Estimated by a model fitted to DFT

Q: What does ML-estimated r2SCAN give for Hfᵢ diffusion in 4H-silicon carbide (2+ charge state)?
A: The migration barrier is 2.31 eV.